# A fitted model's guesses for known or invented materials (not first-principles results)

crystal & space group & system & theory & remark & result \\
\hline
orthorhombic In$_{4}$Rb$_{9}$As$_{7}$ & Cmce & (001) facet & ML-r2SCAN meta-GGA & - & ionization energy 2.40 eV \\
tetragonal In$_{2}$AgPTe$_{2}$ & I-4m2 & - & ML-r2SCAN+rVV10 & - & lattice contribution to the thermal conductivity at 300 K (directional average, single isotope per element, r2SCAN + BTE) 1.83 W m⁻¹ K⁻¹ \\
tetragonal TiPS$_{6}$ & I4$_{1}$/acd & - & ML-r2SCAN+rVV10 & - & E$_{f}$ -0.65 eV per atom \\
amorphous 62.6In$_{2}$O$_{3}$–29.3ZnO–8.1HfO$_{2}$ (mol%) & - & - & ML-r2SCAN meta-GGA & a learned potential made the glass & static relative permittivity 16.2 \\
cubic ZnLiSb & - & - & ML-r2SCAN+rVV10 & - & modulus of rigidity 34.6 GPa \\
orthorhombic Au$_{10}$BaSb & Cmmm & - & ML-r2SCAN meta-GGA & - & room-temperature resistivity 36.7 micro-ohm cm \\
tetragonal Ti$_{3}$MgC$_{2}$N$_{2}$ & P4/mmm & - & ML-r2SCAN meta-GGA & - & bulk modulus B 249 GPa \\
monoclinic GaMnFrF$_{6}$ & P2$_{1}$ & - & ML-r2SCAN+U & without LO-TO splitting & highest-frequency Γ mode without LO–TO splitting 568 cm-1 \\
monoclinic Al$_{3}$YN$_{4}$ & Cm & Mg replacing Al (Mg$_\text{Al}$) & ML-r2SCAN with HSE06 band edges & further charges may be stable & acceptor level (0/−1) above E$_{v}$ 0.96 eV \\
amorphous Ga54Zn35Sb11 oxide & - & - & ML-r2SCAN+rVV10 & a learned potential made the glass & Young's modulus 105 GPa \\
orthorhombic HfS$_{3}$ & Cmcm & N replacing S (N$_\text{S}$) & ML-HSE06 hybrid DFT & further charges may be stable & acceptor level (0/−1) above E$_{v}$ 1.03 eV \\
tetragonal Li$_{8}$Te$_{2}$SeS & I4/mmm & Li_Se–Se_Li double antisite, charge: 0 & ML-r2SCAN meta-GGA & - & close anti-site pair energy 4.42 eV \\
rhombohedral BaSn$_{4}$P$_{6}$O$_{24}$ & R-3 & - & ML-HSE06 hybrid DFT & - & high-frequency dielectric constant ε$_{∞}$ 2.70 \\
Mo & - & Ag in dilute solid solution & ML-r2SCAN meta-GGA & - & heat of solution with respect to the pure elemental solute 1.98 eV \\
orthorhombic ordered Mg$_{0.5}$Zn$_{0.5}$Se & Pmc2$_{1}$ & Li replacing Mg (Li$_\text{Mg}$) & an ML model of the study of a defect (r2SCAN, against HSE06's band edges, with one trapped carrier's self-interaction removed) & further charges may be stable & energy of formation of the defect with the Fermi energy at the gap centre, in the growth limit that favours it 0.06 eV \\
Zn$_{2}$SiO$_{4}$(11-20) [R-3] deposited on Cu(100) [Fm-3m], coincidence cell 2 & - & - & ML-r2SCAN+rVV10 & this method failed a lab check & work of separation per unit area 1.45 J m⁻² \\